compound; space group; theory; elastic stiffness C33 [GPa]
tetragonal Cu4Ir3; I4/mmm; ML-r2SCAN; 282
monoclinic TaAg4P5W3O26; Cm; ML-r2SCAN; 92
rhombohedral Hf3Al2Zn16Pt12; R3m; ML-r2SCAN; 251
tetragonal CoRu8; I4/mmm; ML-r2SCAN; 512
ZrAu2Fe; P4/mmm; ML-r2SCAN; 197
tetragonal PdCu2O4; P4/ncc; ML-r2SCAN; 264
tetragonal NbCoRu2; P4/mmm; ML-r2SCAN; 363
trigonal Li2EuHoPd12O16; P-3m1; ML-r2SCAN+U; 235
trigonal MgCuSb; P-3m1; ML-r2SCAN; 112
La6NiSi2; P-62m; ML-r2SCAN; 68
tetragonal Ag9InRh2; P4/mmm; ML-r2SCAN; 142
hexagonal Ti2PtGa3; P63/mmc; ML-r2SCAN; 251
monoclinic Y6Si2AsS3; C2/m; ML-r2SCAN; 143
monoclinic Ir2MoO7; P21/c; ML-r2SCAN; 396
Cu2WS4; P-42m; ML-r2SCAN+rVV10 and r2SCAN; 22
monoclinic TiXeF6; P21/c; ML-r2SCAN+U+rVV10; 40
tetragonal Y5PdHf4; P4/mmm; ML-r2SCAN; 102
BaFeGaP2O9; P-1; ML-r2SCAN+U; 131
orthorhombic ordered Hf0.5Ti0.5Si; Pmn21; ML-r2SCAN; 287
Tl2Na2SnS4; Pba2; ML-r2SCAN; 41
tetragonal SrPt4Sb8; I4/mmm; ML-r2SCAN; 159
rhombohedral NaTmS2; R-3m; ML-r2SCAN; 80
Sc2Ni12P7; P-6; ML-r2SCAN; 291
RhAuBr2Cl4; C2/m; ML-r2SCAN+rVV10; 37
hexagonal BaAuIn6; P-6m2; ML-r2SCAN; 70
rhombohedral Ba3Cr(AlO3)3; R-3; ML-r2SCAN+U; 211
tetragonal ordered Mg0.5Cd0.5SiP2; I-4; ML-r2SCAN; 108
orthorhombic Hf2Mg3TaPt2; Cmcm; ML-r2SCAN; 163
triclinic C6H10N3O6PCa; P-1; ML-r2SCAN+rVV10; 47
hexagonal Tb2CoAl3; P63/mmc; ML-r2SCAN; 175
triclinic Li7Nb12S24; P-1; ML-r2SCAN; 97
MoO2(PO3)2; P21/c; ML-r2SCAN+rVV10; 76